Surrogate-model predictions

1. baddeleyite-type HfO2, B at a site normally held by Hf as a nearest neighbour of an interstitial Li atom: ML-HSE06 binding energy (positive if they attract) (B_Hf(0) + Li_i(+1) → B_Hf–Li_i(+1)) 1.29 eV